Estimates, from a fitted model

Columns: ML-estimated E_g [eV]; ML-estimated average atomic volume [Å³]; ML-estimated Young's modulus [GPa]
K0.92Cs0.08Br (potassium cesium bromide) = 7.1 37.1 18.4
CsSnI1.1Br1.9 = 1.6 41.3 21.3
In2Pb3S6 (indium lead sulfide) = 1.4 24.0 61
Li2SrSiS4 (space group I-42m) = 4.3 20.2 61
RbCuWSe3 (rubidium copper tungsten selenide) = 1.0 25.5 36.9
Ba4Ge2.85Te0.15S9Cl2 = 2.8 28.0 41.4
K1 Nb1 Se5 Si1 = 1.6 27.1 32.0
ZnCr6Se10 (zinc chromium selenide) = 1.0 20.6 84
ZnSn0.38Si0.62P2 (space group I-42d, no. 122) = 1.9 20.4 124
BaNa2Se2 = 3.2 29.4 46.1
Ho3LaS6 (holmium lanthanum sulfide) = 2.3 23.2 89
C2 Ca2 Ge1 (space group P4_2/mbc, no. 135) = 1.2 18.02 89
Cs2SnNa0.5I3.5Br2 = 1.4 42.6 13.7
Br1 O1 Y1 = 5.8 20.2 66
Bi3 S7 Sn2 Te3 Tl3 = 0.73 28.6 39.5
CdO0.75F0.25 = 2.8 13.64 106
ZnLi0.2Cu1.8SnS4 = 1.5 20.0 73
LaMn0.8Fe0.2O3 (lanthanum manganese iron oxide) = 1.2 12.11 164
K3CsSn3Se8 (potassium cesium tin selenide) = 2.1 32.7 22.9
As1 K2 P1 S6 Sn1 = 2.1 25.9 26.9
Li0.4Ag0.6BiS2 (lithium silver bismuth sulfide) = 0.8 22.7 46.5
Tb1.44Fe0.56O3 = 2.6 13.48 174
RbZr3SbS8 = 1.7 25.5 46.5
EuMg1.8Zn0.2Bi2 intermetallic = 0.19 30.6 54